Estimates for ideal, clean interfaces

| formula | method | remark | interface separation energy [J/m^2] |
|---|---|---|---|
| orthorhombic TaNi₃(010)/cubic Si(100) junction | ML-estimated r2SCAN+rVV10 | this method failed a lab check: work of separation | 4.34 |
| ferroelectric orthorhombic HfO₂(110)/monoclinic ScNbO₄(110) junction | ML-estimated r2SCAN+rVV10 | - | 3.03 |
| cubic ScNiBi(110)/tetragonal KAgO(101) junction | ML-estimated r2SCAN+rVV10 | - | 0.7 |
| hexagonal Nb₅N₆(0001)/cubic RuTe₂(111) junction | ML-estimated r2SCAN+rVV10 | this method failed a lab check: work of separation | 2.17 |
| tetragonal Pt₂Si(101)/tetragonal Ta₅Si₃(110) junction | ML-estimated r2SCAN+rVV10 | - | 4.19 |
| rhombohedral PdCoO₂(0001)/trigonal HfS₂(0001) junction | ML-estimated r2SCAN+rVV10 | this method failed a lab check: work of separation | 2.18 |
| face-centered cubic Pd(110)/D88 Ti₅Si₃(101̄1) junction | ML-estimated r2SCAN+rVV10 | - | 4.98 |
| P63/mmc Be(0001) on Fm-3m KBr(100) | ML-estimated r2SCAN+rVV10 | this method failed a lab check: work of separation | 0.32 |
| trigonal TiTe₂(0001)/CrB-type TaB(010) junction | ML-estimated r2SCAN+rVV10 | - | 2.23 |
| α-Th(100)/cubic RhSi(100) junction | ML-estimated r2SCAN+rVV10 | - | 3.23 |
| cubic Ca(110)/cubic V₃Ge(110) junction | ML-estimated r2SCAN+rVV10 | - | 2.22 |
| P4/mmm FePt(100) on P42/n Zr3Ge(100) | ML-estimated r2SCAN+rVV10 | - | 4.51 |